Calculated results with some random noise added

Within approximate HSE06, Si on Hf's site next to Ti on Hf's site in polar orthorhombic HfO2 is found to have a complex binding energy for total charge -1 of 0.39 eV.